tetragonal Ta4C3 in P4122, #91, (001) face
functional: ML-r2SCAN
vacuum work function: 3.71 eV

tetragonal Mg3Ta5In4 in P4/mmm, #123
functional: ML-PBEsol
bulk elastic modulus: 92 GPa

trigonal Cu2Ni3Ag12Pt3 in P3m1, #156
functional: ML-r2SCAN
E_form: 0.04 eV atom⁻¹

rhombohedral MgZn3Si3P6Se in R3, #146
functional: ML-r2SCANh
high-frequency dielectric constant ε∞: 7.91

tetragonal LiMgPd in P4/nmm, #129
functional: ML-r2SCAN
estimated bandgap energy: 0.00 eV

trigonal CaTi2AlInFe in P3m1, #156
functional: ML-r2SCAN
modulus of rigidity (G): 39.5 GPa

rhombohedral AmCu4Pb3O8 in R-3m, #166
functional: ML-r2SCAN+U+rVV10
bulk elastic modulus: 83 GPa

Pt3Co on a-HfO2
functional: ML-r2SCAN
remark: a learned potential made the glass; this method failed a lab check
effective work function (EWF): 5.00 eV

tetragonal Cs7La28Ga7SnTe33 in I-42m, #121, (100) face
functional: ML-r2SCAN+rVV10
surface formation energy: 0.57 J/m²

a-Al0.8Ta0.2O1.03N0.44/GaN heterojunction
functional: ML-r2SCAN with hybrid band edges
remark: a learned potential made the glass; this method failed a lab check
conduction band offset (CBO, the insulator relative to the semiconductor): 1.67 eV

Ba3HfO5 in I4/mcm, (112) surface
functional: ML-r2SCAN
ionization energy: 2.70 eV

CuGaS2(101) grown on KPrTe2(10-14)
functional: ML-r2SCAN+rVV10 with HSE06 band edges
remark: 4f levels left out
valence band step from the substrate to the film: -0.39 eV

orthorhombic ScTaZn2 in Cmcm, #63
functional: ML-r2SCAN
E_form: -0.17 eV atom⁻¹

ScAu/Ge(110) interface
functional: ML-r2SCAN
energy per unit interface area: 0.10 J/m²

monoclinic SiAg4HgGeO7 in P2/c, #13
functional: ML-r2SCAN
electronic contribution to the dielectric constant from r2SCAN: 5.24

Bi6Mo2WO18 in Pc
functional: ML-r2SCAN
estimated bandgap energy: 2.22 eV